Estimated by a model fitted to DFT

formula & theory & remark & work of separation [J/m²] \\
\hline
AuSn(10-11) (P6$_3$/mmc)/Ta$_3$B$_2$(110) (P4/mbm) stack & ML-r2SCAN+rVV10 & - & 3.1 \\
Cd(0001) on OsO$_2$(110) & ML-r2SCAN+rVV10 & this method has passed no lab check, and failed one on pairs that react & 1.3 \\
Fm-3m Au(111) on Pnma SrH2(001) & ML-r2SCAN+rVV10 & this method failed a lab check: work of separation & 1.1 \\
MgAu(100) (Pm-3m)/Ta$_2$Te$_3$(20-1) (C2/m) stack & ML-r2SCAN+rVV10 & - & 1.1 \\
ZrSi$_2$(021) (Cmcm)/PdCoO$_2$(01-15) (R-3m) stack & ML-r2SCAN+rVV10 & - & 3.4 \\
R-3 CaPtF6(11-20) on Pnma ThSe2(001) & ML-r2SCAN+rVV10 & - & 1.3 \\
MgB$_2$(10-11) (P6/mmm)/VIr$_3$(111) (Pm-3m) stack & ML-r2SCAN+rVV10 & - & 3.7 \\
La(111) on VC(110) & ML-r2SCAN+rVV10 & this method has passed no lab check, and failed one on pairs that react & 3.8 \\
AgMg(110) on Ru-ended RuSi(111) (caesium chloride structure) & ML-r2SCAN+rVV10 & this method has passed no lab check, and failed one on pairs that react & 2.7 \\
Au(001) on TiC(001) & ML-r2SCAN+rVV10 & this method has passed no lab check, and failed one on pairs that react & 1.9 \\
YGa$_2$(11-20) (P6/mmm)/HfGe$_2$(021) (Cmcm) stack & ML-r2SCAN+rVV10 & - & 2.1 \\
VNi$_3$(001) (I4/mmm)/Bi$_2$Ru$_2$O$_7$(100) (Fd-3m) stack & ML-r2SCAN+rVV10 & - & 3.2 \\